Crystal  Space group  System  Method  Remark  Result
Hf1 Na2 S3  C2/c, no. 15  temperature: 300  ML-r²SCAN+rVV10  -  mean κ_lat at 300 K with no phonon–isotope scattering (r2SCAN phonon BTE) 2.40 W m-1 K-1
Mo5Si3(110) (I4/mcm)/HfO2(110) (Pca2_1) interface, lattice match 2  -  -  ML-r²SCAN+rVV10  this method failed a lab check  W_sep 2.09 J/m2